Surrogate-model predictions

ML-estimated r²SCAN+rVV10 predicts that orthorhombic RuB$_2$(001) grown on hexagonal Mg(0001) has an interface separation energy of 3.2 J m⁻².
ML-estimated r²SCAN+rVV10 predicts that tetragonal Zr$_2$Si(001) grown on cubic HfC(100) has an interface separation energy of 3.4 J m⁻².
ML-estimated r²SCAN+rVV10 predicts that orthorhombic FeP$_2$(101) grown on orthorhombic PdSe$_2$(001) has an interface separation energy of 1.4 J m⁻².
ML-estimated r²SCAN+rVV10 predicts that cubic Co$_2$MnSi(110) grown on hcp Os(10$\bar{1}$0) has an interface separation energy of 4.8 J m⁻².
ML-estimated r²SCAN+rVV10 gives cubic RuAl(110) grown on rhombohedral Ti$_2$O$_3$(01$\bar{1}$2) an interface separation energy of 2.5 J m⁻².
ML-estimated r²SCAN+rVV10 predicts that S-terminated 211 MAX-structured Ti$_2$SC(0001) with a Hf(0001) overlayer (remark: this method has passed no lab check, and failed one on pairs that react) has a work of interfacial separation per unit area of 3.5 J m⁻².
ML-estimated r²SCAN+rVV10 gives Na(110) on LaInO3(010) (orthorhombic perovskite structure) (remark: this method failed a lab check: a work of adhesion's change between two substrates) a work of interfacial separation per unit area of 2.5 J m⁻².
ML-estimated r²SCAN+rVV10 predicts that hexagonal VP(10$\bar{1}$0) grown on bcc Li(100) has an interface separation energy of 2 J m⁻².
ML-estimated r²SCAN+rVV10 gives cubic LaH$_2$(111) grown on β-ThCl$_4$(101) (remark: this method failed a lab check: work of separation) an interface separation energy of 0.6 J m⁻².
ML-estimated r²SCAN+rVV10 predicts that cubic YH$_2$(111) grown on tetragonal InGaSb$_2$(112) [zincblende (110)] (remark: this method failed a lab check: work of separation) has an interface separation energy of 1.2 J m⁻².
ML-estimated r²SCAN+rVV10 predicts that cubic TiIr$_3$(100) grown on hexagonal VB$_2$(10$\bar{1}$1) has an interface separation energy of 4.8 J m⁻².
ML-estimated r²SCAN+rVV10 predicts that zircon-structured HfSiO$_4$(100) with a Zr(0001) overlayer (remark: this method failed a lab check: a work of adhesion's change between two substrates) has a work of interfacial separation per unit area of 1.7 J m⁻².
ML-estimated r²SCAN+rVV10 predicts that WC-type MoP(10$\bar{1}$0) grown on cubic CdTe(100) (remark: this method failed a lab check: work of separation) has an interface separation energy of 0.7 J m⁻².
ML-estimated r²SCAN+rVV10 gives rhombohedral Ni$_3$S$_2$(10$\bar{1}$1) grown on hexagonal WSe$_2$(0001) (remark: this method failed a lab check: work of separation) an interface separation energy of 0.4 J m⁻².
ML-estimated r²SCAN+rVV10 gives cubic Mo$_3$Ge(100) grown on cubic MgTe$_2$(100) (remark: this method failed a lab check: work of separation) an interface separation energy of 2.4 J m⁻².
ML-estimated r²SCAN+rVV10 predicts that cubic Cu$_3$Au(100) grown on tetragonal Cr$_5$B$_3$(001) has an interface separation energy of 4.5 J m⁻².
ML-estimated r²SCAN+rVV10 gives fcc Pd(100) grown on A-type Nd$_2$O$_3$(01$\bar{1}$1) (remark: this method failed a lab check: work of separation) an interface separation energy of 1.6 J m⁻².
ML-estimated r²SCAN+rVV10 gives orthorhombic RbO(011) grown on rhombohedral GaF$_3$(0001) an interface separation energy of 0.8 J m⁻².
ML-estimated r²SCAN+rVV10 gives tetragonal TiGa$_3$(112) grown on tetragonal Ni$_2$B(211) an interface separation energy of 3.5 J m⁻².
ML-estimated r²SCAN+rVV10 predicts that rock salt-structured VN(110) with a V(110) overlayer (remark: this method has passed no lab check, and failed one on pairs that react) has a work of interfacial separation per unit area of 5.3 J m⁻².
ML-estimated r²SCAN+rVV10 gives P63/mmc NiSb(0001) on R-3c AlF3(10-14) (remark: this method failed a lab check: work of separation) an interface separation energy of 0.8 J m⁻².
ML-estimated r²SCAN+rVV10 gives hexagonal Ti(10$\bar{1}$0) grown on hexagonal CdSe(10$\bar{1}$0) (remark: this method failed a lab check: work of separation) an interface separation energy of 2.2 J m⁻².
ML-estimated r²SCAN+rVV10 predicts that cubic VN(100) grown on PbFCl-type BaHBr(001) (remark: this method failed a lab check: work of separation) has an interface separation energy of 0.4 J m⁻².
ML-estimated r²SCAN+rVV10 predicts that tetragonal YB$_4$(100) grown on trigonal CaZn$_2$P$_2$(0001) (remark: this method failed a lab check: work of separation) has an interface separation energy of 2.1 J m⁻².
ML-estimated r²SCAN+rVV10 gives rutile RuO$_2$(100) grown on tetragonal Ba$_2$SnO$_4$(001) (remark: this method failed a lab check: work of separation) an interface separation energy of 0.6 J m⁻².
ML-estimated r²SCAN+rVV10 gives P-6m2 WC(11-20) on R-3c AlF3(01-12) (remark: this method failed a lab check: work of separation) an interface separation energy of 0.9 J m⁻².
ML-estimated r²SCAN+rVV10 gives TiSi$_2$(001) [Fddd] grown on tetragonal CoSn$_2$(101) an interface separation energy of 2.2 J m⁻².
ML-estimated r²SCAN+rVV10 gives orthorhombic NiSi(001) grown on cubic YIr$_2$(100) an interface separation energy of 4.6 J m⁻².
ML-estimated r²SCAN+rVV10 predicts that C15 YRh$_2$(100) grown on trigonal Sb$_2$Te(0001) has an interface separation energy of 2.5 J m⁻².
ML-estimated r²SCAN+rVV10 gives CsCl-type LiTl(111) grown on cubic Cs$_2$PbCl$_6$(111) (remark: this method failed a lab check: work of separation) an interface separation energy of 2 J m⁻².
ML-estimated r²SCAN+rVV10 gives hexagonal BaAgSb(11$\bar{2}$0) grown on orthorhombic RuGa$_2$(001) an interface separation energy of 1.7 J m⁻².
ML-estimated r²SCAN+rVV10 predicts that fcc Cu(111) grown on CsCl-type TbZn(100) has an interface separation energy of 3 J m⁻².